Machine-learning estimates, not calculations

P-3m1 CaZn2As2(10-11) on F-43m CuBr(100) by surrogate r2SCAN+rVV10 → separation work 0.64 J/m²
fluorite-type PtIn$_{2}$(111)/B2 NdCd(100) junction by surrogate r2SCAN+rVV10 → separation work 2.49 J/m²
I4/mcm Hf2Si(211) on R-3m KSmS2(0001) by surrogate r2SCAN+rVV10 (remark: this method failed a lab check: work of separation) → separation work 0.35 J/m²
P4mm BaTiO3(100) on I4/mmm Ba2ZrS4(001) by surrogate r2SCAN+rVV10 → separation work 0.7 J/m²
Im-3m Ta(110) on Fm-3m Rb2PtCl6(111) by surrogate r2SCAN+rVV10 (remark: this method failed a lab check: work of separation) → separation work 1.63 J/m²
I41/amd WB(001) on Fm-3m LaBi(100) by surrogate r2SCAN+rVV10 → separation work 1.73 J/m²
fluorite-type PtIn$_{2}$(111)/body-centered cubic W(100) junction by surrogate r2SCAN+rVV10 → separation work 3.04 J/m²
Hf(0001)/LaInO$_{3}$(100) by surrogate r2SCAN+rVV10 (remark: this method failed a lab check: a work of adhesion's change between two substrates) → ideal work of separation (W$_{sep}$) 3.87 J/m²
chalcopyrite CaGeN$_{2}$(110)/rhombohedral Bi$_{2}$Te$_{2}$S(0001) junction by surrogate r2SCAN+rVV10 → separation work 0.38 J/m²
Pca21 ZrO2(100) on Cmcm CaSO4(010) by surrogate r2SCAN+rVV10 → separation work 0.81 J/m²
P4/nmm LaOBr(001) on R-3m CuAlO2(01-12) by surrogate r2SCAN+rVV10 → separation work 0.34 J/m²
Ca(111)/Nb-terminated NbB$_{2}$(0001) by surrogate r2SCAN+rVV10 (remark: this method has passed no lab check, and failed one on pairs that react) → ideal work of separation (W$_{sep}$) 2.15 J/m²
cubic SrHg(100)/tetragonal Mo$_{2}$B(001) junction by surrogate r2SCAN+rVV10 → separation work 2.59 J/m²
fcc Cu(110)/tetragonal NiF$_{2}$(110) junction by surrogate r2SCAN+rVV10 (remark: this method failed a lab check: work of separation) → separation work 0.99 J/m²
Fd-3m YRh2(100) on P2/c GdTaO4(001) by surrogate r2SCAN+rVV10 (remark: this method failed a lab check: work of separation) → separation work 2.01 J/m²
B32 LiGa(100)/cubic BP(100) junction by surrogate r2SCAN+rVV10 (remark: this method failed a lab check: work of separation) → separation work 2.48 J/m²
inverse perovskite Ti$_{3}$AlN(100)/cubic LaS(100) junction by surrogate r2SCAN+rVV10 → separation work 1.88 J/m²
cubic TiIr$_{3}$(110)/monoclinic PbTi$_{3}$O$_{7}$(100) junction by surrogate r2SCAN+rVV10 (remark: this method failed a lab check: work of separation) → separation work 1.95 J/m²
P-3m1 BaMg2P2(10-11) on Cmce Ba2PdF6(111) by surrogate r2SCAN+rVV10 → separation work 0.71 J/m²
Al$_{3}$Sc(111)/Pd$_{2}$Si(11$\bar{2}$1) by surrogate r2SCAN+rVV10 (remark: this method has passed no lab check, and failed one on pairs that react) → ideal work of separation (W$_{sep}$) 2.85 J/m²
orthorhombic Nb$_{3}$B$_{4}$(001)/hexagonal MoC(10$\bar{1}$0) junction by surrogate r2SCAN+rVV10 → separation work 5.23 J/m²
P63/mmc Ti2AlC(0001) on I4/mmm NbGa3(001) by surrogate r2SCAN+rVV10 → separation work 4.36 J/m²
tetragonal TaMoN(001)/tetragonal Ga$_{2}$AsP(112) [zincblende (110)] junction by surrogate r2SCAN+rVV10 (remark: this method failed a lab check: work of separation) → separation work 1.17 J/m²
tetragonal Hf$_{2}$Si(211)/InSe(0001) [P$\bar{6}$m2] junction by surrogate r2SCAN+rVV10 (remark: this method failed a lab check: work of separation) → separation work 1.38 J/m²